Machine-learning estimates, not calculations

estimated r2SCAN+rVV10 gives P-4m2 AlInAs2(100) [zincblende (110)] on I-42d SiO2(100) a work of separation (WoS) of 1.61 J/m2.
estimated r2SCAN+rVV10 gives the L12 Ni$_3$Si(100)/cubic LaN(100) interface (remark: this method failed a lab check: work of separation) a work of separation (WoS) of 2.35 J/m2.
estimated r2SCAN+rVV10 gives Pnnm FeAs2(010) on Pm-3m CsCl(110) a work of separation (WoS) of 0.23 J/m2.
estimated r2SCAN+rVV10 gives Pm-3n Nb3Sn(110) on P42/nmc HfO2(100) (remark: this method failed a lab check: work of separation) a work of separation (WoS) of 2.45 J/m2.
estimated r2SCAN+rVV10 gives the orthorhombic CrB(021)/orthorhombic MoP$_2$(021) interface a work of separation (WoS) of 4.05 J/m2.
estimated r2SCAN+rVV10 gives Immm K2PtS2(011) on F-43m GaAs(100) a work of separation (WoS) of 0.66 J/m2.
estimated r2SCAN+rVV10 predicts that the rhombohedral B$_6$P(10-11)/cuprite Cu$_2$O(110) interface has a work of separation (WoS) of 1.86 J/m2.
estimated r2SCAN+rVV10 gives the cubic Si(110)/monoclinic ZrSe$_3$(101) interface a work of separation (WoS) of 1.05 J/m2.